Machine-learning estimates, not calculations

Formula, Symmetry, System, Method, Remark, Result
monoclinic HfO2, P21/c, Li_Hf–N_i pair, surrogate HSE06, -, binding energy (positive if they attract) (Li_Hf(-3) + N_i(-1) → Li_Hf–N_i(-4)) -0.21 eV
HfZrO4, Pc, "Al on Hf's site next to Fe on Hf's site, an ordered alloy", estimated HSE06, shallow levels aren't counted, transition level above valence band (0/-1) 1.17 eV
rutile TiO2, P42/mnm, F on O's site next to interstitial Fe, ML-predicted HSE06, -, binding energy (positive if they attract) (F_O(+1) + Fe_i(+3) → F_O–Fe_i(+4)) -0.13 eV
diamond-cubic Ge, -, "interstitial Si diffusion, neutral", surrogate r2SCAN, -, migration barrier 0.61 eV
θ-Al2O3, C2/m, P_O–N_i pair, surrogate HSE06, shallow levels aren't counted, transition level above valence band (+4/+3) 0.56 eV
C, Fd-3m, O on C's site next to interstitial F, surrogate HSE06, -, binding energy (positive if they attract) (O_C(-1) + F_i(-1) → O_C–F_i(-2)) 1.05 eV
zinc-blende CdTe, F-43m, F_Te–Ga_Cd pair, ML-HSE06, -, binding energy (positive if they attract) (between neutral defects) 0.73 eV
cubic InP, F-43m, Sb_In–Si_In pair, ML-estimated HSE06, shallow levels aren't counted, transition level above valence band (+3/+2) 0.54 eV
SiC, F-43m, "Mg migration by the interstitial mechanism, 3C, charge +2", estimated r2SCAN, -, migration barrier 2.57 eV
2H-WSe2, P63/mmc, Ta_W–Ti_W pair, surrogate HSE06, shallow levels aren't counted, transition level above valence band (-2/-3) 1.17 eV
cubic Sc2O3, Ia-3, vacancy of O next to interstitial Be, surrogate HSE06, -, binding energy (positive if they attract) (between neutral defects) 0.89 eV
ZnGaInO4, P2/m, "Mg_In–Sc_Ga pair, an ordered alloy", estimated HSE06, -, binding energy (positive if they attract) (Mg_In(+1) + Sc_Ga(0) → Mg_In–Sc_Ga(+1)) 0.12 eV